These calculated values have been blurred a little, so none is exact

1. hexagonal GaN, B on Ga's site next to interstitial Ga: approximate HSE06 (remark: B_Ga–Ga_i(+3) has rearranged away from the named sites) binding energy associated with B_Ga(0) + Ga_i(+3) → B_Ga–Ga_i(+3) 3.22 eV